Surrogate-model predictions

estimated r2SCAN+rVV10 predicts that P6/mmm MgB2(10-10) on I-42m V3S(101) has a work of separation of 4.64 J/m².

estimated r2SCAN+rVV10 predicts that I-42d AgAlSe2(101) on F-43m YNiSb(110) has a work of separation of 1.42 J/m².

estimated r2SCAN+rVV10 predicts that I4/m Zr5Te4(100) on Cmcm CaAg(001) has a work of separation of 0.9 J/m².

estimated r2SCAN+rVV10 predicts that K (110)/ErMg (100) has a work of separation of 0.72 J/m².

estimated r2SCAN+rVV10 gives Im-3m Nb(110) on F-43m CdS(111)A (remark: this method failed a lab check: work of separation) a work of separation of 2.71 J/m².

estimated r2SCAN+rVV10 gives Mo3B2 (201)/CoGa (110) a work of separation of 3.79 J/m².

estimated r2SCAN+rVV10 predicts that Fd-3m LaPt2(111) on I41/amd ScVO4(101) (remark: this method failed a lab check: work of separation) has a work of separation of 1.9 J/m².

estimated r2SCAN+rVV10 predicts that Li (110)/Y3Ge5 (001) has a work of separation of 1.95 J/m².